# Machine-learning estimates for known or invented materials (not calculations)

Task: estimate the ML-r²SCAN result for trigonal Mg₃RhCu₂ [P3̄m1] (remark: without LO-TO splitting).
Answer: maximum zone-center phonon frequency (no LO-TO splitting) 301 cm-1

Task: estimate the ML-r²SCAN+U+rVV10 result for triclinic Gd₂Mo₄O₁₅ [P1̄] (remark: without LO-TO splitting).
Answer: maximum zone-center phonon frequency (no LO-TO splitting) 981 cm-1

Task: estimate the ML-r²SCAN+rVV10 result for CsScSiS4 [P21/m] (remark: without LO-TO splitting).
Answer: maximum zone-center phonon frequency (no LO-TO splitting) 567 cm-1

Q: What does ML-r²SCAN+U give for AuCoF5 [C2/c] (remark: without LO-TO splitting)?
A: The maximum zone-center phonon frequency (no LO-TO splitting) is 570 cm-1.